wurtz-stannite CdCu₂SiSe₄; ML-DFT-HSE06; predicted band-gap energy 1.6 eV
orthorhombic Co₃O₅ (Cmc2₁); ML-DFT-HSE06; predicted band-gap energy 2.2 eV
Ca2P2S6 (C2/m); ML-DFT-HSE06; predicted band-gap energy 3.8 eV
monoclinic Be₂Ac₂O₅ (C2/c); ML-evGW0; predicted band-gap energy 6.9 eV
Al3O4F (C2/c); ML-DFT-HSE06; predicted band-gap energy 7.2 eV
orthorhombic Al₂YLaO₆ (Pmn2₁); ML-DFT-HSE06; predicted band-gap energy 6.4 eV
monoclinic Zn₂CdSe₃ (Cc); ML-GW (G0W0@r2SCAN); predicted band-gap energy 2.3 eV
Be4SiC3 (P-6m2); ML-DD-r2SCANH; predicted band-gap energy 1.6 eV
cubic BiCoTi (F4̄3m); ML-DFT-HSE06; predicted band-gap energy 1.4 eV
CsRbAg2PdTe3 (Cmce); ML-DFT-HSE06; predicted band-gap energy 0.6 eV
CsZr2N3 (P21/c); an ML model of an optimally tuned hybrid; predicted band-gap energy 2.5 eV
LaTiClF6 (P63/mmc); ML-DFT-HSE06; predicted band-gap energy 4.2 eV
CsBr4Cl (I41/amd); ML-GW (G0W0@r2SCAN); predicted band-gap energy 3.6 eV
trigonal Y₂KAsTe₂ (P3̄m1); ML-DD-RSH-CAM with spin-orbit coupling; predicted band-gap energy 1.1 eV
hexagonal Ni₃CaSrGe₂ (P6̄); ML-DFT-HSE06; predicted band-gap energy 0.0 eV
hexagonal Eu₄OF₆ (P6₃mc); ML-DFT-HSE06; predicted band-gap energy 2.2 eV
RaCaCuO3 (C2/m); ML-DFT-HSE06; predicted band-gap energy 2.8 eV
tetragonal Ta₂SrTl₂O₇ (I4/mmm); ML-DFT-HSE06; predicted band-gap energy 3.0 eV
trigonal SnInO₃ (P3̄1m); ML-DFT-HSE06; predicted band-gap energy 2.1 eV
hexagonal Zn₂₄Al₆Zr₂Mg₃₆Li (P6̄m2); ML-DFT-HSE06; predicted band-gap energy 0.0 eV
orthorhombic W₃V₃Si₂ (Pmm2); ML-DFT-HSE06; predicted band-gap energy 0.0 eV
tetragonal Al₂GaBiSb₄ (I4̄2m); ML-DD-RSH-CAM with spin-orbit coupling; predicted band-gap energy 0.6 eV
tetragonal InSbO₄ (I4₁md); ML-DFT-HSE06; predicted band-gap energy 2.2 eV
Sn5Si7O17 (Cm); ML-DFT-HSE06; predicted band-gap energy 3.0 eV
triclinic TiLi₂Cs₂O₄ (P1̄); ML-DFT-HSE06; predicted band-gap energy 5.6 eV
tetragonal Ni₂AgF₆ (P4₂/mnm); ML-DFT-HSE06; predicted band-gap energy 2.0 eV
Ge4Se3S (P-1); ML-DFT-HSE06; predicted band-gap energy 1.4 eV
Al4Si2Hg2B6Sb9 (I-42m); ML-DFT-HSE06; predicted band-gap energy 0.2 eV
triclinic Pb₄Be₃TiLa₆O₁₈ (P1̄); ML-DFT-HSE06; predicted band-gap energy 3.6 eV
trigonal InDyI₃O (P3); ML-DFT-HSE06 (remark: 4f levels left out); predicted band-gap energy 2.2 eV
monoclinic Al₂GaNa₄Si₃O₁₂Cl (Cc); ML-DFT-HSE06; predicted band-gap energy 6.1 eV
La4B6Te15 (I-43d); ML-DFT-HSE06; predicted band-gap energy 1.5 eV